Rough figures, taken from calculations and perturbed at random

Within approximate HSE06, Ge replacing an Al atom next to a vacant N site in wurtzite AlN (P63mc) (remark: Ge_Al–v_N(-4) may not be converged) is found to have a binding energy associated with Ge_Al(-1) + v_N(-2) + e⁻ → Ge_Al–v_N(-4) of 3.47 eV.
Within approximate HSE06, the F_O-N_i pair in monoclinic HfO2 (P21/c) (remark: F_O–N_i(-2) can rearrange into a lower defect; F_O–N_i can rearrange into a lower defect) is found to have a distance of the 0/-2 level below the conduction band of 2.4 eV.
Within approximate HSE06, Mg on C's site next to Sn on C's site in diamond is found to have a charge-neutral pair binding energy of 5.61 eV.
Sc on the Hf sublattice in the first coordination shell of Mg at a site normally held by Hf in Hf0.5Zr0.5O2 in hafnia's polar orthorhombic form, with Hf and Zr in alternate (001) planes was studied in approximate HSE06, where its energy of the -1/-3 transition above the valence band top equals 1.41 eV.
A complex of a gold atom occupying a silicon site and a hydrogen atom at an interstitial site in diamond cubic Si was studied in approximate HSE06, where its fixed-charge binding energy for Au_Si(0) + H_i(+1) → Au_Si–H_i(+1) equals 1.03 eV.
Interstitial F directly beside Ga on the Si sublattice in 4H-SiC was studied in approximate HSE06 (remark: at or just beyond a band edge in HSE06), where its (+1/0) level measured from the valence band maximum equals -0.23 eV.
Within approximate HSE06, a complex of fluorine substituting for oxygen and a hafnium vacancy in hafnon (HfSiO4) (remark: F_O–v_Hf(-5) has rearranged away from the named sites; the host may rearrange around F_O–v_Hf(-5); F_O–v_Hf(-5) may not be converged; the host may rearrange around F_O(-1); v_Hf(-4) may not be converged) is found to have a pair binding energy (F_O(-1) + v_Hf(-4) → F_O–v_Hf(-5)) of -0.2 eV.
Within approximate r2SCAN, Pt on interstitial sites carrying total charge 0 in ZrO2 (P21/c) (monoclinic) (remark: The lowest form's or the saddle's largest moves, in the smaller cell and then in HSE06, add up to over 0.8 Å, so HSE06's value is less sure) is found to have a rate-limiting migration barrier (within the (1 0 0) plane) of 2.44 eV.
Within approximate HSE06, Ge at a Ga site paired with N at an O site in β-Ga2O3 is found to have a location of ε(+1/0) above the valence band edge of 1.67 eV.
Within approximate HSE06, the nearest-neighbour configuration of a single Si atom replacing Ge and a vacant Ge site in alpha-quartz GeO2 (remark: Si_Ge–v_Ge(0) has rearranged away from the named sites; the host may rearrange around Si_Ge–v_Ge(0); the host may rearrange around Si_Ge–v_Ge(-2); Si_Ge–v_Ge can rearrange into a lower defect) is found to have a transition level above valence band (0/-2) of 3.93 eV.
Within approximate HSE06, the In_Sn-Na_Sn pair in romarchite (SnO) is found to have a E_B (neutral) of -0.16 eV.
Within approximate HSE06, a N atom occupying an As site beside C on the As site in zinc-blende GaAs is found to have a binding energy (positive if they attract) (Fermi level at mid-gap) of 0.1 eV.